Estimated by a model fitted to DFT

Within surrogate r2SCAN+rVV10, P-6m2 WC(10-10) on Pm-3m NbIr3(110) is found to have a work of separation (WoS) of 5.36 J m-2.
Within surrogate r2SCAN+rVV10, TaN (112̄0) (P6̄2m) on top of hexagonal Mg (0001) is found to have a work of separation (WoS) of 2.38 J m-2.
Within surrogate r2SCAN+rVV10, Pm-3m CuAu3(100) on P42/mnm TaO2(100) is found to have a work of separation (WoS) of 1.21 J m-2.
bcc K (100) on top of orthorhombic CaAg (001) was studied in surrogate r2SCAN+rVV10, where its work of separation (WoS) equals 0.59 J m-2.
α-Ti₃SiC₂ (101̄2) on top of perovskite Ti₃AlC (100) was studied in surrogate r2SCAN+rVV10, where its work of separation (WoS) equals 3.83 J m-2.
cubic YIr₂ (110) on top of hcp Os (0001) was studied in surrogate r2SCAN+rVV10, where its work of separation (WoS) equals 4.52 J m-2.
Within surrogate r2SCAN+rVV10, Fm-3m K2S(110) on Cmcm NaAlF4(010) is found to have a work of separation (WoS) of 0.52 J m-2.
Within surrogate r2SCAN+rVV10, hexagonal CrSb (101̄0) on top of trigonal Er₂O₂Se (0001) (remark: this method failed a lab check: work of separation) is found to have a work of separation (WoS) of 0.86 J m-2.